formula, space group, case, functional, remark, result
"SrTiO3/BaxPb1−xTiO3 (x = 0.5) heterojunction, pseudomorphic on BiAl0.75Sc0.25O3(001)", -, -, an ML model of a dielectric-dependent hybrid+SOC, this method failed a lab check, conduction-band offset (Ba0.5Pb0.5TiO3 minus SrTiO3) -0.19 eV
RbNaPtTe, Pmmn, (011) surface, ML-DFT (r2SCAN), -, VBM depth below vacuum 2.67 eV